Estimated by a model fitted to DFT

[ML-estimated r2SCAN+rVV10] Pm-3m NiAl(110) on F-43m CdS(100) (remark: this method failed a lab check: work of separation): work of separation per unit area = 1.59 J m⁻²
[ML-estimated r2SCAN+rVV10] TiO2(101) [I41/amd] with an orthorhombic MoGe2(101) overlayer (remark: this method failed a lab check: work of separation): work of separation per unit area = 0.93 J m⁻²